Surrogate-model predictions

When a vacancy of Hf next to interstitial Fe in monoclinic HfO2 in P21/c is calculated with surrogate HSE06 (remark: shallow levels aren't counted), the +3/+2 level relative to the VBM is 0.51 eV.